The following values are all machine-learning estimates of the named functional's results, rather than calculations or measurements. Some random noise has been added.

For the (Bi_Zr + Agᵢ) complex in baddeleyite (zirconium(IV) oxide), the surrogate hybrid DFT (HSE06) binding energy (positive if they attract) (between neutral defects) is about 1.3 eV.
We consider a defect pair of the Au interstitial and a Br atom occupying an As lattice site in B3 aluminum arsenide, for which the surrogate hybrid DFT (HSE06) binding energy (positive if they attract) (between neutral defects) is 1.4 eV.
The surrogate hybrid DFT (HSE06) complex binding energy (neutral pair from neutral constituents, positive = bound) for a F atom occupying a S lattice site neighboring a vanadium interstitial defect in zinc blende ZnS (F-43m) is 1.48 eV.
Turning to the bismuth–molybdenum complex (Bi_Cd–Mo_i) in cubic CdTe, the surrogate hybrid DFT (HSE06) binding energy (positive if they attract) (between neutral defects) amounts to 1.6 eV.
For the complex formed by the F interstitial and the Hf interstitial (F_i–Hf_i) in monoclinic O2Zr, the binding energy for neutral defects (isolated defects minus complex) expected from surrogate hybrid DFT (HSE06) is about 4.75 eV.
Within the surrogate hybrid DFT (HSE06) approximation, the binding energy E$_b$ (> 0 is attractive) for neutral defects for a complex of an O-site vacancy and Ag incorporated on the Ge sublattice (V$_{O}$–Ag$_{Ge}$) in α-quartz germanium dioxide takes the value 3.7 eV.
Surrogate hybrid DFT (HSE06) puts the pair binding energy for neutral pair from neutral constituents (> 0 is attractive) for the Nb_i–Ru_i complex in sinoite (Si2N2O) at 2.9 eV.
The surrogate hybrid DFT (HSE06) value of the pairwise binding energy for one tellurium atom in place of a host Se atom next to niobium substituting for W in 1L-WSe2 (remark: all defects neutral) is 0.69 eV.
